# Output of a DFT surrogate for real and hypothetical materials

formula  space group  method  direct optical absorption coefficient α at λ = 589 nm [per μm]
RbK2TaSe4  I-42m  ML-r2SCAN+rVV10 shifted to the HSE06 gap  0.0
Co3Cr3Te2O16  P1, no. 1  ML-r2SCAN+U shifted to the HSE06 gap  8.6
Rb3AcSb2O6  P-3m1, no. 164  ML-r2SCAN shifted to the HSE06 gap  0.0
(C3Li5ON2)(NO3)  Cc  ML-r2SCAN+rVV10 shifted to the HSE06 gap  0.0
TlSnI2F  Cmcm, no. 63  ML-r2SCAN+rVV10 shifted to the HSE06 gap  0.0
MgLuCuSe3  Cmcm, no. 63  ML-r2SCAN shifted to the HSE06 gap  0.1
Cs3Y2Tl3Te3Se3  P21, no. 4  ML-r2SCAN+rVV10 shifted to the HSE06 gap  0.0
LiTiCoO4  Imma  ML-r2SCAN shifted to the HSE06 gap  0.0